Estimates from a network trained on simulations.

| Compound | Space group | System | Method | Remark | Result |
|---|---|---|---|---|---|
| SrLa2Zr4O12 | Amm2 | - | ML-HSE06 hybrid DFT | - | static dielectric constant κ 35.6 |
| La$_{2}$BiO$_{2}$ (103) [I4/mmm]/Bi$_{2}$O$_{2}$Te (103) [I4/mmm] stack | - | - | ML-r²SCAN+rVV10 | this method failed a lab check | separation work 1.12 J/m2 |
| C$_{10}$H$_{10}$SbRu$_{2}$O$_{2}$S$_{8}$ | P2$_{1}$/c | - | ML-r²SCAN+rVV10 | - | Drude plasma frequency 0.68 eV |
| 2L-TaOCl$_{2}$ | - | - | ML-r²SCAN+rVV10 | this method failed a lab check | interfacial work of separation 0.227 J/m2 |
| amorphous B60Al40 oxynitride with 29% N | - | - | ML-r²SCAN with HSE06's shift | a learned potential made the glass; this method failed a lab check | estimated Tauc band gap 5.35 eV |
| crystalline Re3Cr on amorphous Al2O3 | - | - | ML-r2SCAN meta-GGA | a learned potential made the glass; this method failed a lab check | effective work function (EWF) 4.60 eV |
| thallous chloride | P2 | - | ML-rev-vdW-DF2 | - | ΔE$_{f}$ -1.05 eV atom⁻¹ |
| KH$_{2}$SeBr | Pmma | - | ML-HSE06 hybrid DFT | - | estimated band gap E$_{g}$ 4.78 eV |
| Ba$_{3}$Pb$_{2}$B$_{3}$O$_{9}$Br | C222$_{1}$ | - | ML-r2SCAN meta-GGA | without LO-TO splitting | top zone-centre optical mode 1291 cm⁻¹ |
| LaNb3O9 | C2 | La on Nb's site | ML-r²SCAN with HSE06 band edges | further charges may be stable | (+1/0) defect level above the top of the valence band 1.03 eV |
| Co$_{2}$HfSi$_{2}$ | I4/mmm | - | ML-r2SCAN meta-GGA | - | orientation-averaged linear expansion coefficient α(300 K) 7.5 ppm/K |
| β-(Al$_{x}$In$_{1-x}$)$_{2}$O$_{3}$ (x = 0.75)/β-(Al$_{x}$Ga$_{1-x}$)$_{2}$O$_{3}$ (x = 0.625) interface on β-In$_{0.25}$Ga$_{1.75}$O$_{3}$($\bar{2}$01) | - | - | an ML model of a dielectric-dependent hybrid+SOC | this method failed a lab check | valence band lineup (first layer measured from the second layer) 0.10 eV |